Estimates for ideal, clean interfaces

Calculations on a B3 AlSb (110)/cubic KCl (100) stack with ML-predicted r²SCAN+rVV10 yield a separation work of 0.19 J/m^2.